Estimated by a model fitted to DFT

crystal & functional & remark & ideal work of separation [J m⁻²] \\
\hline
Pt(111) [Fm3̄m] grown on Ni₂Si(101) [Pnma] & ML-estimated r²SCAN+rVV10 & - & 4.3 \\
Sr₂TiO₄(110) [I4/mmm] grown on SrZn₂P₂(101̄1) [P3̄m1] & ML-estimated r²SCAN+rVV10 & - & 0.7 \\
Mo₃Si(100) [Pm3̄n] grown on PdHg(101) [P4/mmm] & ML-estimated r²SCAN+rVV10 & - & 2.8 \\
LaPb₃(110) [Pm3̄m] grown on GaAs(110) [F4̄3m] & ML-estimated r²SCAN+rVV10 & this method failed a lab check: work of separation & 1 \\
Mo₂N(001)/Co(0001) interface & ML-estimated r²SCAN+rVV10 & this method has passed no lab check, and failed one on pairs that react & 3.7 \\
I4/mmm WSi2(101) on P63/mmc Os(10-10) & ML-estimated r²SCAN+rVV10 & - & 5.2 \\
Pnma Co2Si(001) on Cmc21 Si2N2O(100) & ML-estimated r²SCAN+rVV10 & this method failed a lab check: work of separation & 2.6 \\
Cu(111) [Fm3̄m] grown on PdAs₂(100) [Pa3̄] & ML-estimated r²SCAN+rVV10 & - & 2.2 \\
CuAlO₂(011̄2) [R3̄m] grown on SrHfO₃(101) [Pnma] & ML-estimated r²SCAN+rVV10 & - & 1.8 \\
ZrTe₃(101̄) [P2₁/m] grown on Co₂MnGe(110) [Fm3̄m] & ML-estimated r²SCAN+rVV10 & - & 1.7 \\
Mo₂N(100) [I4₁/amd] grown on TaAs₂(201̄) [C2/m] & ML-estimated r²SCAN+rVV10 & - & 2.6 \\
Im-3m Na(110) on Fd-3m Lu2Sn2O7(110) & ML-estimated r²SCAN+rVV10 & this method failed a lab check: work of separation & 1.8 \\